Neural-network predictions for real and hypothetical materials (not calculations):

Sc4GaC2 (space group Cmcm)
functional: ML-DFT-r2SCAN
estimated VBM–CBM gap: 0.0 eV

Cs2Sr5In2Te2Se8 (space group P-1)
functional: ML-DFT-r2SCAN
estimated VBM–CBM gap: 1.5 eV

Sc7Th2C3N3F6 (space group P3m1)
functional: ML-DFT-r2SCAN
estimated VBM–CBM gap: 0.0 eV

TcDy (space group P213)
functional: ML-revTPSS
remark: 4f levels left out
estimated VBM–CBM gap: 0.0 eV

Al4AuCuCa2 (space group Amm2)
functional: ML-DFT-r2SCAN
estimated VBM–CBM gap: 0.0 eV

TcCu4O6 (space group R-3c)
functional: ML-DFT-r2SCAN
estimated VBM–CBM gap: 0.5 eV

V2In4Fe8CaO24 (space group P-3m1)
functional: ML-r²SCANh
estimated VBM–CBM gap: 2.6 eV

AgMoGe (space group P3212)
functional: ML-DFT-r2SCAN
estimated VBM–CBM gap: 0.0 eV

SiSe3 (space group Cmcm)
functional: ML-DFT-r2SCAN
estimated VBM–CBM gap: 0.4 eV

SnGa3Pd4 (space group P4/mmm)
functional: ML-DFT-PBEsol
estimated VBM–CBM gap: 0.0 eV

Pb5Sr4Ge2 (space group P21/c)
functional: ML-DFT-r2SCAN
estimated VBM–CBM gap: 0.0 eV

RuZn2Zr8Pr4N6 (space group Cmcm)
functional: ML-DFT-r2SCAN
remark: 4f levels left out
estimated VBM–CBM gap: 0.0 eV